Surrogate-model predictions

At the ML-estimated r²SCAN+rVV10 level, HfH2 (112) (I4/mmm) on YOF (0001) (R-3m) (remark: this method failed a lab check: work of separation) shows an interface separation energy of 1.2 J/m^2.